According to ML-r2SCAN, Li3YBi2 (space group P-3m1) has a hyperbolic bandwidth of 0.00 eV.